Estimated by a model fitted to DFT

According to ML-predicted HSE06, Pd on Si's site next to interstitial Co in silicon (remark: shallow levels aren't counted) has a thermodynamic 0/-1 level above the valence band of 0.89 eV. According to estimated HSE06, As on N's site next to Zn on Al's site in wurtzite AlN has a binding energy (positive if they attract) (As_N(+3) + Zn_Al(0) → As_N–Zn_Al(+3)) of 2.44 eV.